Estimates for ideal, clean interfaces

At the surrogate r²SCAN+rVV10 level, Li (110) on top of AgAlS₂ (101) (remark: this method failed a lab check: work of separation) shows an interface separation energy of 1.49 J m⁻². According to surrogate r²SCAN+rVV10, Ni₅Ge₃ (110) on top of Pd (110) has an interface separation energy of 4.15 J m⁻². According to surrogate r²SCAN+rVV10, Sb₂S₃ (100) on top of CdSnP₂ (100) has an interface separation energy of 0.5 J m⁻². At the surrogate r²SCAN+rVV10 level, FePd (101) on top of LaS (100) shows an interface separation energy of 1.92 J m⁻². At the surrogate r²SCAN+rVV10 level, Zn (0001)/MgO (001) (rock salt structure) (remark: this method failed a lab check: a work of adhesion's change between two substrates) shows a work of interfacial separation per unit area of 0.51 J m⁻². At the surrogate r²SCAN+rVV10 level, Ag (001)/TaSi₂ (10−11) (C40 structure) (remark: this method has passed no lab check, and failed one on pairs that react) shows a work of interfacial separation per unit area of 2.26 J m⁻². According to surrogate r²SCAN+rVV10, LaRu₂ (110) on top of Pd₃Te₂ (010) has an interface separation energy of 2.84 J m⁻². At the surrogate r²SCAN+rVV10 level, Mo₃B₂ (100) on top of BaSnO₃ (110) (remark: this method failed a lab check: work of separation) shows an interface separation energy of 3.26 J m⁻². At the surrogate r²SCAN+rVV10 level, Ta₃B₂ (111) on top of Pt (100) shows an interface separation energy of 5.91 J m⁻². According to surrogate r²SCAN+rVV10, Ti₂O (01-11) on top of Co₃O₄ (100) (remark: this method failed a lab check: work of separation) has an interface separation energy of 5.34 J m⁻². According to surrogate r²SCAN+rVV10, AcH₂ (111) on top of RbNdO₂ (0001) (remark: this method failed a lab check: work of separation) has an interface separation energy of 0.17 J m⁻². According to surrogate r²SCAN+rVV10, Fddd TiGe2(010) on I4/mmm MoSi2(110) has an interface separation energy of 2.52 J m⁻². According to surrogate r²SCAN+rVV10, Fd-3m YIr2(111) on Pbcn Mo2C(010) has an interface separation energy of 4.13 J m⁻². At the surrogate r²SCAN+rVV10 level, InP (110) on top of Pb₃O₄ (100) shows an interface separation energy of 1.43 J m⁻². At the surrogate r²SCAN+rVV10 level, BaSrTi₂O₆ (110) [perovskite (100)] on top of NaLuS₂ (10-14) shows an interface separation energy of 1.69 J m⁻². According to surrogate r²SCAN+rVV10, LiGa (100) on top of LaMg₂ (110) has an interface separation energy of 1.69 J m⁻². At the surrogate r²SCAN+rVV10 level, SrMg (110) on top of Co₂MnAl (100) shows an interface separation energy of 2.44 J m⁻². According to surrogate r²SCAN+rVV10, RuB₂ (100) on top of RbYS₂ (10-14) (remark: this method failed a lab check: work of separation) has an interface separation energy of 1.31 J m⁻². According to surrogate r²SCAN+rVV10, Fm-3m Pd(100) on Pnnm CuSe2(001) has an interface separation energy of 2.64 J m⁻². At the surrogate r²SCAN+rVV10 level, rhombohedral MoS₂ (0001) on top of SnF₃ (111) shows an interface separation energy of 0.16 J m⁻². At the surrogate r²SCAN+rVV10 level, KO (110) on top of BaSnO₃ (110) shows an interface separation energy of 0.94 J m⁻². At the surrogate r²SCAN+rVV10 level, NbRh₃ (100) on top of Na₃OCl (100) (remark: this method failed a lab check: work of separation) shows an interface separation energy of 2.04 J m⁻². At the surrogate r²SCAN+rVV10 level, Nb (110) on top of PtIn₂ (111) shows an interface separation energy of 2.53 J m⁻². According to surrogate r²SCAN+rVV10, I4/m Ti4O5(100) on Cmcm FeAl6(100) has an interface separation energy of 2.29 J m⁻². According to surrogate r²SCAN+rVV10, CuS (0001) on top of cubic ZnS (110) (remark: this method failed a lab check: work of separation) has an interface separation energy of 0.56 J m⁻². According to surrogate r²SCAN+rVV10, P63mc PbI2(0001) on Fm-3m Rb2SnCl6(111) has an interface separation energy of 0.18 J m⁻². At the surrogate r²SCAN+rVV10 level, I4/mmm NbGa3(112) on Pca21 ZrO2(100) (remark: this method failed a lab check: work of separation) shows an interface separation energy of 1.48 J m⁻². At the surrogate r²SCAN+rVV10 level, Cmcm AgCuS(010) on Pnma BaH2(100) shows an interface separation energy of 0.93 J m⁻². At the surrogate r²SCAN+rVV10 level, PdTe (0001) on top of Hf₂Te (001) shows an interface separation energy of 1.5 J m⁻². According to surrogate r²SCAN+rVV10, RuB₂ (001) on top of monoclinic ZrO₂ (110) (remark: this method failed a lab check: work of separation) has an interface separation energy of 2.04 J m⁻². According to surrogate r²SCAN+rVV10, PdHg (101) on top of NdPdBi (100) (remark: this method failed a lab check: work of separation) has an interface separation energy of 1.62 J m⁻². According to surrogate r²SCAN+rVV10, In (110) on top of fcc Co (111) has an interface separation energy of 2.29 J m⁻².